a-HfO2-SrO-MgO-Al2O3 (molar ratio 55.6:30.3:13.1:1) was studied in ML-r2SCAN with HSE06's shift (remark: a learned potential made the glass; this method failed a lab check), where its predicted band gap energy by the Tauc method equals 5.48 eV. monoclinic PO(AsO4) (Cc) was studied in ML-r2SCAN (remark: without LO-TO splitting), where its highest optical phonon frequency at Γ equals 1185 1/cm. Within ML-r2SCAN, a neutral O vacancy in InMoO4 (Cmmm) (O-rich) is found to have an E_form of 4.41 eV. Within ML-r2SCAN with HSE06 band edges, ScNi2Ga on AlN(10-10) (remark: this method failed a lab check) is found to have an n-SBH of 2.51 eV. rhombohedral Cu3NbSe3S (R3m) was studied in ML-HSE06, where its electronic contribution to the dielectric constant equals 6.12. Within ML-r2SCAN+rVV10, tetragonal Sr2BaSbN (P4/mmm) is found to have an effective mass of holes of 0.322 m0. Within ML-r2SCAN+U, triclinic Sr6IrIn(BO3)6 (P-1) is found to have a me* of 4.8 m0. NiAl(110) on a TiAl-terminated Ti3AlC(001) substrate was studied in ML-r2SCAN+rVV10 (remark: this method failed a lab check), where its work of separation W_sep equals 2.93 J/m². Within ML-r2SCAN+rVV10, P-3m1 MgBr2(0001) on I4/mmm Bi2O2Se(103) (remark: this method failed a lab check) is found to have a work of separation W_sep of 0.25 J/m². Within ML-r2SCAN+rVV10, tetragonal C9H6N2OS2 (P4/mmm) is found to have a me* of 4.0 m0. Within ML-r2SCAN, without spin-orbit coupling, over all directions, orthorhombic CaCdSeS (Pnma) is found to have a me* of 0.265 m0. PrCoGe2 (P-1) was studied in ML-r2SCAN, where its elastic shear modulus equals 51 GPa. the CdTe(100) [F-43m]/Sr4P2O(001) [I4/mmm] heterojunction was studied in ML-r2SCAN+rVV10 with HSE06 band edges, where its VBO (CdTe − Sr4P2O) equals -0.03 eV. monoclinic BiGa3O6 (Cm) was studied in ML-r2SCAN, where its electronic contribution to the dielectric constant equals 4.39. Within an ML model of the study of a defect (r2SCAN+rVV10, against HSE06's band edges), Ni on Ge's site in Ge6H12O (Pc) (remark: further charges may be stable) is found to have a defect formation energy for a midgap Fermi level, minimized over the allowed atomic chemical potentials of 2.25 eV. a film of MgSe2(100) [Pa-3] on Ba2ZnAs2(110) [Ibam] was studied in ML-r2SCAN+rVV10 (remark: this method failed a lab check), where its work of separation W_sep equals 0.74 J/m².